Surrogate-model predictions for real and hypothetical materials.

Crystal & Functional & Remark & Mass per unit volume [g/cc] \\
\hline
a-Zr₁₈.₉Bi₁₂.₆Na₇.₉O₆₀.₆ & ML-r2SCAN+rVV10 & a learned potential made the glass & 6.28 \\
amorphous FeSiB alloy (atomic ratio Fe:Si:B = 75:7:18) & ML-r2SCAN meta-GGA & a learned potential made the glass & 7.13 \\
a-Ga₁₈.₃La₁₄.₈Hf₅.₈O₆₁.₂ & ML-r2SCAN+rVV10 & a learned potential made the glass & 6.29 \\
amorphous FeCoBP alloy (atomic ratio Fe:Co:B:P = 54:28:7:11) & ML-r2SCAN meta-GGA & a learned potential made the glass & 7.56 \\
a-Te₂₁.₃Ti₁₂O₆₆.₇ & ML-r2SCAN+rVV10 & a learned potential made the glass & 5.01 \\
a-WInSe (atomic ratio W:In:Se = 34:11:55) & ML-r2SCAN+rVV10 & a learned potential made the glass & 8.18 \\
a-HfPTeSe (atomic ratio Hf:P:Te:Se = 26:36:27:11) & ML-r2SCAN+rVV10 & a learned potential made the glass & 6.68 \\
amorphous B oxynitride with 50% N & ML-r2SCAN+rVV10 & a learned potential made the glass & 2.10 \\
amorphous Fe4In7S89 & ML-r2SCAN+rVV10 & a learned potential made the glass & 2.48 \\
amorphous Nb78Ba22 oxide & ML-r2SCAN+rVV10 & a learned potential made the glass & 4.63 \\
a-Si₄₀.₂Bi₁.₂O₁₁.₁N₄₇.₄ & ML-r2SCAN+rVV10 & a learned potential made the glass & 3.15 \\
a-Si₂₇.₆B₅.₂Ga₁.₇O₆₅.₅ & ML-r2SCAN+rVV10 & a learned potential made the glass & 2.23 \\
a-PSeS (atomic ratio P:Se:S = 4:41:55) & ML-r2SCAN+rVV10 & a learned potential made the glass & 2.91 \\
amorphous Al37Se63 & ML-r2SCAN+rVV10 & a learned potential made the glass & 3.85 \\
amorphous P5Se87Sn8 & ML-r2SCAN+rVV10 & a learned potential made the glass & 4.29 \\
a-AgTeSe (atomic ratio Ag:Te:Se = 14:53:33) & ML-r2SCAN+rVV10 & a learned potential made the glass & 5.98 \\